Estimates, from a fitted model

# ML-estimated shear modulus μ [GPa]; ML-estimated thermal conductivity [W/mK]; ML-estimated modulus of elasticity [GPa]; ML-estimated melting point T_m [K]
CoB3: 160, 21.5, 390, 1774
TiN0.8602B0.0748: 180, 24.2, 430, 2858
YCr2P2: 64, 13.8, 170, 1887
Tb2CuB4O10: 76, 3.93, 190, 1602
YbCo3N: 78, 7.9, 200, 1603
Mg1.3Cd0.7Si0.49Sn0.5Bi0.01: 33, 2.19, 79, 955
MnSiGe: 79, 11.3, 200, 1169
Nd2SrGa2O7 (space group I4/mmm): 80, 3.15, 210, 1876
SrLa2Al2O7: 100, 3.87, 240, 2085
SnGa2O4: 32, 2.90, 80, 1325
Sr7Cl2F12: 32, 2.68, 80, 1514
Bi3Cl10Rb: 9, 0.467, 23, 628
Te6F2O11: 22, 1.47, 55, 918
K0.75Cs0.25I: 5.6, 1.31, 14, 892
Si4Ag4F3: 27, 4.17, 71, 886
ScFeN2: 80, 20.7, 220, 1966